ML estimates for real and hypothetical materials.

At the ML-r²SCAN+rVV10 and r²SCAN level, orthorhombic Tl$_{2}$Te$_{2}$S (Imm2) shows a largest clamped film e31f of 0.8 C/m². According to ML-r²SCAN+rVV10 and r²SCAN, rhombohedral CdIn$_{4}$P$_{4}$Te (R3m) has a largest clamped film e31f of 0.08 C/m². According to ML-r²SCAN+rVV10 and r²SCAN, orthorhombic Ag$_{2}$SnO$_{2}$S (C222$_{1}$) has a largest clamped film e31f of 0.25 C/m². According to ML-r²SCAN+rVV10 and r²SCAN, rhombohedral GeAs$_{2}$Se$_{6}$ (R3) has a largest clamped film e31f of 0.23 C/m². At the ML-r²SCAN+rVV10 and r²SCAN level, hexagonal BaP (P$\bar{6}$2m) shows a largest clamped film e31f of 0.14 C/m². At the ML-DFT (r2SCAN) level, cubic CaSrMgWO$_{6}$ (F$\bar{4}$3m) shows a largest clamped film e31f of 0.7 C/m². At the ML-DFT (r2SCAN) level, monoclinic ordered SiTe$_{0.5}$S$_{1.5}$ (Cc) shows a largest clamped film e31f of 0.12 C/m². According to ML-r²SCAN+rVV10 and r²SCAN, RbSb (P212121) has a largest clamped film e31f of 0.14 C/m².